monoclinic Ta<sub>12</sub>WO<sub>33</sub> (tantalum tungsten oxide) (C2, #5) / ML-DFT (r2SCAN) (remark: without LO-TO splitting) / highest optical phonon frequency at Γ: 1023 cm^-1
cubic Mn1 O12 Te3 Zn4 (Im-3m, #229) / ML-r2SCAN+U (remark: without LO-TO splitting) / highest optical phonon frequency at Γ: 730 cm^-1
monoclinic Hf2 K6 Mn1 Rh6 S18 (C2/m, #12) / ML-DFT (r2SCAN) (remark: without LO-TO splitting) / highest optical phonon frequency at Γ: 363 cm^-1
monoclinic H6 Hf1 Li2 O6 (P2<sub>1</sub>/c, #14) / ML-DFT (r2SCAN) (remark: without LO-TO splitting) / highest optical phonon frequency at Γ: 3775 cm^-1
TiSi (Pnma) / ML-DFT (r2SCAN) (remark: without LO-TO splitting) / highest optical phonon frequency at Γ: 452 cm^-1
rhombohedral Ga2 O7 Sb2 Zn1 (R32, #155) / ML-DFT (r2SCAN) (remark: without LO-TO splitting) / highest optical phonon frequency at Γ: 875 cm^-1
orthorhombic Sr<sub>2</sub>MgSb<sub>2</sub> (strontium magnesium antimonide) (Cmc2<sub>1</sub>, #36) / ML-r2SCAN+rVV10 (remark: without LO-TO splitting) / highest optical phonon frequency at Γ: 247 cm^-1
V2(SO4)3 (C2/c) / ML-r2SCAN+U (remark: without LO-TO splitting) / highest optical phonon frequency at Γ: 1291 cm^-1
rhombohedral Ge1 S1 Y2 (R-3m, #166) / ML-DFT (r2SCAN) (remark: without LO-TO splitting) / highest optical phonon frequency at Γ: 252 cm^-1
triclinic Li4 N3 O36 P9 Zn4 (P-1, #2) / ML-r2SCAN+D4 (remark: without LO-TO splitting) / highest optical phonon frequency at Γ: 1516 cm^-1
tetragonal Ca4 F6 O1 (P4<sub>2</sub>/nmc, #137) / ML-hybrid DFT (HSE06) (remark: without LO-TO splitting) / highest optical phonon frequency at Γ: 499 cm^-1
orthorhombic TiHVO<sub>3</sub>·2H<sub>2</sub>O (P2<sub>1</sub>2<sub>1</sub>2<sub>1</sub>, #19) / ML-r2SCAN+U (remark: without LO-TO splitting) / highest optical phonon frequency at Γ: 3352 cm^-1
CaTa4Se8 (R-3m) / ML-DFT (r2SCAN) (remark: without LO-TO splitting) / highest optical phonon frequency at Γ: 267 cm^-1
monoclinic CsMnIrH<sub>6</sub> (cesium manganese iridium hydride) (P2<sub>1</sub>/c, #14) / ML-DFT (r2SCAN) (remark: without LO-TO splitting) / highest optical phonon frequency at Γ: 2116 cm^-1
monoclinic Pb<sub>3</sub>Ti<sub>2</sub>ZrO<sub>9</sub> (lead titanium zirconium oxide) (C2/m, #12) / ML-r2SCAN+U (remark: without LO-TO splitting) / highest optical phonon frequency at Γ: 788 cm^-1
tetragonal ZnAl<sub>2</sub>Se<sub>4</sub> (zinc aluminum selenide) (I-4, #82) / ML-DFT (r2SCAN) (remark: without LO-TO splitting) / highest optical phonon frequency at Γ: 375 cm^-1
trigonal IrRh<sub>4</sub> intermetallic (P3<sub>1</sub>21, #152) / ML-DFT (r2SCAN) (remark: without LO-TO splitting) / highest optical phonon frequency at Γ: 223 cm^-1
Cs3PO4 (C2/c) / ML-DFT (r2SCAN) (remark: without LO-TO splitting) / highest optical phonon frequency at Γ: 1009 cm^-1
Na2TaNbO6 (R3) / ML-hybrid DFT (HSE06) (remark: without LO-TO splitting) / highest optical phonon frequency at Γ: 922 cm^-1
monoclinic F10 Ge1 I2 (P2<sub>1</sub>/c, #14) / ML-r2SCAN+rVV10 (remark: without LO-TO splitting) / highest optical phonon frequency at Γ: 695 cm^-1
trigonal K<sub>3</sub>V<sub>5</sub>O<sub>14</sub> (potassium pentavanadate) (P31m, #157) / ML-DFT-PBEsol (remark: without LO-TO splitting) / highest optical phonon frequency at Γ: 1025 cm^-1
monoclinic Ba16 Cr1 Mo7 N32 Zn8 (Cm, #8) / ML-DFT (r2SCAN) (remark: without LO-TO splitting) / highest optical phonon frequency at Γ: 925 cm^-1
orthorhombic AgDyZnTe<sub>3</sub> (silver dysprosium zinc telluride) (Cmcm, #63) / ML-r2SCAN+rVV10 (remark: without LO-TO splitting) / highest optical phonon frequency at Γ: 177 cm^-1
monoclinic Cu<sub>2</sub>Hf<sub>3</sub>O<sub>8</sub> (copper hafnium oxide) (C2/m, #12) / ML-r2SCAN+U (remark: without LO-TO splitting) / highest optical phonon frequency at Γ: 712 cm^-1
orthorhombic I1 O8 Sc2 Y1 (Cmmm, #65) / ML-DFT (r2SCAN) (remark: without LO-TO splitting) / highest optical phonon frequency at Γ: 765 cm^-1
tetragonal Cs<sub>2</sub>CaH<sub>4</sub> (cesium calcium hydride) (I4/mmm, #139) / ML-DFT (r2SCAN) (remark: without LO-TO splitting) / highest optical phonon frequency at Γ: 1051 cm^-1
CrBiO3(OH) (Pmc21) / ML-r2SCAN+U (remark: without LO-TO splitting) / highest optical phonon frequency at Γ: 3458 cm^-1
triclinic Ca1 Ge1 Mg1 O9 Ti3 (P-1, #2) / ML-r2SCAN+U (remark: without LO-TO splitting) / highest optical phonon frequency at Γ: 793 cm^-1
hexagonal Hf1 O11 Si1 Sm2 Th2 (P6<sub>3</sub>, #173) / ML-DFT (r2SCAN) (remark: without LO-TO splitting) / highest optical phonon frequency at Γ: 880 cm^-1
orthorhombic Ba2 Be3 Cu2 Si2 Te11 (Cmm2, #35) / ML-r2SCAN+rVV10 (remark: without LO-TO splitting) / highest optical phonon frequency at Γ: 496 cm^-1
tetragonal Ge1 Sb3 Sc1 (P4/nmm, #129) / ML-DFT (r2SCAN) (remark: without LO-TO splitting) / highest optical phonon frequency at Γ: 227 cm^-1
MgSc3Ag3Pd2F18 (P1) / ML-DFT (r2SCAN) (remark: without LO-TO splitting) / highest optical phonon frequency at Γ: 578 cm^-1